Machine-learning estimates for known or invented materials (not simulated directly).

Calculations on a-Ag11Ge70Se7S12 with ML-r2SCAN+rVV10 (remark: a learned potential made the glass) yield a per-atom formation energy of 0.10 eV per atom. With ML-r2SCAN+rVV10, we obtain for amorphous B62Si38 oxynitride with 43% N (remark: a learned potential made the glass) a per-atom formation energy of -1.87 eV per atom. Calculations on W58Y21Sb21 amorphous alloy with ML-r2SCAN+rVV10 (remark: a learned potential made the glass) yield a per-atom formation energy of 0.16 eV per atom. Calculations on a-Zr0.74Lu0.13Si0.13O1.029N0.604 with ML-r2SCAN+rVV10 (remark: a learned potential made the glass) yield a per-atom formation energy of -2.82 eV per atom. Calculations on Fe51Al32Si17 amorphous alloy (density 2.821 g/cm³) with ML-r2SCAN+rVV10 (remark: a learned potential made the glass) yield a per-atom formation energy of 0.13 eV per atom. With ML-r2SCAN+rVV10, we obtain for amorphous 42.4TiO2·26.1HfO2·22.8TeO2·8.7Ta2O5 (remark: a learned potential made the glass) a per-atom formation energy of -2.90 eV per atom. Calculations on amorphous Ge23S56Te21 with ML-r2SCAN+rVV10 (remark: a learned potential made the glass) yield a per-atom formation energy of -0.15 eV per atom. With ML-r2SCAN+rVV10, we obtain for a-Ge37Sb8Se34S21 (remark: a learned potential made the glass) a per-atom formation energy of -0.16 eV per atom. Calculations on amorphous Ga63Al20La17 oxynitride with 33% N with ML-r2SCAN+rVV10 (remark: a learned potential made the glass) yield a per-atom formation energy of -2.01 eV per atom. Calculations on amorphous 80.2Ga2O3·10.8ZnO·9HfO2 with ML-r2SCAN+rVV10 (remark: a learned potential made the glass) yield a per-atom formation energy of -2.09 eV per atom. With ML-r2SCAN+rVV10, we obtain for amorphous 31.6Al2O3·43.4HfO2·17.1ZrO2·7.9SiO2 (remark: a learned potential made the glass) a per-atom formation energy of -3.44 eV per atom. With ML-DFT (r2SCAN), we obtain for Ni71Zr24Ti5 amorphous alloy (remark: a learned potential made the glass) a per-atom formation energy of -0.31 eV per atom.